Estimates from a network trained on simulations

Calculations on CsGeBrF2 (P21/m, monoclinic) with ML-r2SCAN+rVV10 yield a predicted bandgap of 3.81 eV.

With ML-r2SCAN, we obtain for ScAuZn4 (P6/mmm) a bulk modulus of 100 GPa.

Calculations on a-Si28C16N32H24 (at.%, 2.176 g/cc) with ML-r2SCAN+rVV10 (remark: a learned potential made the glass) yield a ΔE_f of -0.52 eV atom⁻¹.

With ML-r2SCAN, we obtain for the interchange of one Si atom and one Dy atom in DyAl2Si2 (P-3m1, trigonal) (charge: 0) a formation energy of a pair of neighbouring anti-site defects of 4.54 eV.